Output of a DFT surrogate (not calculations):

With an ML model of the study of adsorption in HSE06+D4 (starting from r2SCAN's structures), we obtain for ScHfNi2 (110) (Fm-3m) an energy of adsorption of CO from the D4-corrected HSE06 hybrid functional of -2.47 eV. With ML-r2SCAN+rVV10, we obtain for a MoO2(10-1) (P21/c)/LaPd3(100) (Pm-3m) junction (remark: this method failed a lab check) a separation work of 2.11 J/m2. With ML-r2SCAN+U, we obtain for CuScTi12O26 (C2/m) an effective hole mass of 16.3 m0. With ML-r2SCAN+rVV10, we obtain for bilayer Nb2CuO4 (remark: this method failed a lab check) an interfacial work of separation of 0.391 J/m2. With ML-PBEsol + SOC, we obtain for Zr3Tl3Fe24PtW9 (I-4m2) an electrical resistivity at 300 K of 108 μΩ-cm. With ML-r2SCAN+U+rVV10 and HSE06, we obtain for LaCoInO5 (P21/c) a static dielectric constant ε0 of 15.1. With ML-r2SCAN+rVV10, we obtain for YScMnAlBi (P1) a shear elastic modulus of 39.7 GPa. With ML-r2SCAN meta-GGA, we obtain for a neutral O vacancy in SrAl2Sb2O7 (R-3) (O-rich) a formation energy of 4.68 eV.